{"formula": "CCsNS", "sg": "Pnma", "xc": "ML-r2SCAN+rVV10 shifted to the HSE06 gap", "photon energy hν at the 1 per micron onset of direct absorption [eV]": 5.71}
{"formula": "CaLuO5W", "sg": "C2/c", "xc": "ML-r2SCAN+U shifted to the HSE06 gap", "photon energy hν at the 1 per micron onset of direct absorption [eV]": 1.57}
{"formula": "Br2Ni5O12Se4", "sg": "C2/c", "xc": "ML-r2SCAN+U+rVV10 shifted to the HSE06 gap", "photon energy hν at the 1 per micron onset of direct absorption [eV]": 4.38}
{"formula": "C6H4BF3O2", "sg": "P-1", "xc": "ML-r2SCAN+rVV10 shifted to the HSE06 gap", "photon energy hν at the 1 per micron onset of direct absorption [eV]": 4.28}